Estimates, from a fitted model

Columns: ML-estimated energy gap [eV]; ML-estimated polycrystalline bulk modulus [gigapascals]; ML-estimated shear modulus [GPa]; ML-estimated melting point [K]
CuGa0.9In0.1Te2 1.26, 50, 24.4, 1078
Na0.05Ti0.95O2 3.26, 180, 73, 1885
Bi5S8Te4Y3 0.65, 42, 20.9, 1274
Ca4LuB3O10 6.38, 110, 46.8, 1821
BaK2SnS4 3.30, 24, 12.9, 1301
I6Rb2Si 2.08, 12, 5.3, 679
Hg0.95Mn0.05O 2.13, 57, 16.6, 860
Si0.95Ge0.05O2 8.18, 44, 43.3, 1428
Zn1.15Cu0.85O (space group Pn-3m) 1.83, 110, 32.1, 1346
Rb0.03Li1.97MnO3 2.03, 110, 73, 1444
Cd4Ge0.9Ti0.1S6Co0.005 2.47, 47, 18.7, 1292
Mg3Rb2Te4 3.12, 21, 10.2, 1229
Nd1.99Eu0.01O2S 4.38, 110, 59, 2321
Rb0.08Cs0.92DyZnS3 3.25, 32, 19.4, 1548
Na2Hg3Ge2Te8 0.94, 22, 8.7, 729
PbS0.88Se0.12 0.44, 52, 28.7, 1281
HgTe4Tl2 0.59, 25, 11.3, 699
AuRb3S3 2.33, 17, 7.7, 856
Dy2MgSe4 2.47, 61, 20.4, 1759
Bi2KO8Sr2V 2.84, 48, 26.3, 1315
Cd3Hg2Se4Te 0.66, 50, 15.7, 1190
SnS0.7Se1.3 1.45, 33, 19.9, 914
Cl3Er3O6W 3.57, 110, 52, 1661
HfO1.2S0.8 3.79, 170, 70, 2365
Ta0.8V0.2GeIr 1.31, 200, 82, 1985
KGeVO5 2.55, 63, 35.2, 1176
Ag7Sb0.6As0.4S6 1.16, 43, 11.0, 945
SrSe0.04S0.96 4.21, 55, 34.9, 2478
MoPt2O6 1.07, 240, 72, 1560
BaBiTe2.97Se0.03 0.33, 32, 18.0, 1161
Mn1.88Ca0.12O3 1.33, 180, 68, 1729
In0.56Ga0.44As 0.73, 64, 34.4, 1203